Predictions of a model fitted to DFT (not simulated directly):

crystal & functional & remark & Young's modulus of elasticity [GPa] \\
\hline
melt-quenched amorphous zinc indium germanium tin oxide (Zn$_{0.5}$In$_{0.2}$Ge$_{0.18}$Sn$_{0.12}$O$_{1.4}$) & ML-r²SCAN+rVV10 & a learned potential made the glass & 97 \\